# Machine-learning estimates for possibly hypothetical materials

ML-r2SCAN+rVV10 run on BiCS3 [No. 62] finished: single-crystal elastic constant C66 = 19.0 GPa
ML-r2SCAN+rVV10 run on Ba2CaCo3Bi4 [No. 115] finished: single-crystal elastic constant C66 = 30.3 GPa
ML-r2SCAN+rVV10 run on YIn4Te2P3Se3 [No. 4] finished: single-crystal elastic constant C66 = 25.2 GPa
ML-r²SCAN run on SrEr2Si3O10 [No. 11] finished: single-crystal elastic constant C66 = 48.9 GPa
ML-r2SCAN+U run on Al14NiCrO16 [Pmmm] finished: single-crystal elastic constant C66 = 130.8 GPa
ML-r²SCAN run on Nb3CuZn2 [P4/mmm] finished: single-crystal elastic constant C66 = 63.8 GPa
ML-r2SCAN+rVV10 run on C18H14Cl2PdS2 [No. 2] finished: single-crystal elastic constant C66 = 5.9 GPa
ML-r²SCAN run on Ti2Pd3Zn [No. 99] finished: single-crystal elastic constant C66 = 113.5 GPa
ML-r2SCAN+rVV10 run on Co2Bi3RhSe3 [C2/m] finished: single-crystal elastic constant C66 = 44.9 GPa
ML-r2SCAN+rVV10 run on C16H22CrP4O8 [Pm] finished: single-crystal elastic constant C66 = 6.2 GPa
ML-r²SCAN run on Ag3Au2In [No. 47] finished: single-crystal elastic constant C66 = 34.6 GPa
ML-r²SCAN run on Nd4AsTe3 [I4/mmm] finished: single-crystal elastic constant C66 = 19.8 GPa